- CaScO(SbO4) in C2/c: ML-r²SCAN shifted to the HSE06 gap refractive index at long wavelengths 1.86
- Sc$_5$Ir$_6$Pd$_4$Pt$_6$Rh$_3$ in Immm, orthorhombic: ML-r²SCAN absorption of a small sphere in water (400 to 700 nm) 12.1 μm²/μm³
- MgInGaS$_4$ in I$\bar{4}$, tetragonal: ML-r²SCAN+rVV10 and r²SCAN largest longitudinal e 0.30 C/m²
- LaRuFeC$_2$ in I$\bar{4}$m2, tetragonal: ML-r²SCAN interband ε2 (0.5 eV) 37.7